Estimated by a model fitted to DFT

crystal	symmetry	case	method	remark	result
4H-SiC	-	complex of S replacing a Si atom and a Te atom occupying a Si site	ML-HSE06	shallow levels aren't counted	energy of the +4/+3 transition above the valence band top 0.72 eV
α-Al2O3	-	Zn on the Al sublattice with As on the O sublattice as its nearest neighbour	surrogate HSE06	shallow levels aren't counted	(+5/+4) level measured from the valence band maximum 0.3 eV
α-quartz SiO2	-	Ga-on-Si substitution with a single Te atom replacing O as its nearest neighbour	ML-predicted HSE06	shallow levels aren't counted	energy of the 0/-1 transition above the valence band top 3.54 eV
bixbyite In2O3	Ia-3	Mn on In's site next to interstitial H	surrogate HSE06	shallow levels aren't counted	ε(+3/+2) referenced to the valence band edge 0.17 eV
Si2N2O	Cmc21	Al on Si's site next to Sc on Si's site	ML-predicted HSE06	shallow levels aren't counted	position of the 0/-1 level above the VBM 0.93 eV
monoclinic ZrO2	-	C at a site normally held by Zr and substitutional Zn on the Zr site side by side	ML-predicted HSE06	shallow levels aren't counted	(-1/-2) level measured from the valence band maximum 1.46 eV
monoclinic HfO2	-	Ba_Hf-O_i complex	ML-estimated HSE06	shallow levels aren't counted	thermodynamic charge transition level (0/-2) from the valence band 1.88 eV
zircon-type HfSiO4	-	complex of molybdenum at a silicon site and substitutional sulfur on the oxygen sublattice	ML-HSE06	shallow levels aren't counted	ε(-3/-4) referenced to the valence band edge 7.12 eV
hexagonal GaN	-	Te occupying one N site directly beside the In_Ga substitutional defect	estimated HSE06	shallow levels aren't counted	transition level above valence band (+2/+1) 0.25 eV
beta-Si3N4	-	tin in place of one silicon atom paired with interstitial hydrogen	ML-HSE06	shallow levels aren't counted	(-1/-3) level measured from the valence band maximum 5.14 eV
crystalline InGaZnO4, with Ga and Zn ordered in rows	-	Be_In substitution beside boron substituting for indium	estimated HSE06	shallow levels aren't counted	transition level above valence band (0/-1) 1.09 eV
2H-MoS2	P63/mmc	H_i defect adjacent to B occupying one Mo site	estimated HSE06	shallow levels aren't counted	energy of the 0/-1 transition above the valence band top 0.15 eV
zircon, ZrSiO4	-	Ti on Zr's site next to a vacancy of O	ML-estimated HSE06	shallow levels aren't counted	thermodynamic +1/0 level above the valence band 3.6 eV